Neural-network predictions (not simulated directly).

ML-r2SCAN meta-GGA predicts that SnAgScS3 in P21/m has an elastic stiffness C66 of 23.8 GPa. ML-r2SCAN+rVV10 gives S<sub>2</sub>Se<sub>5</sub>Y<sub>5</sub> in C2/m an elastic stiffness C66 of 52.7 GPa.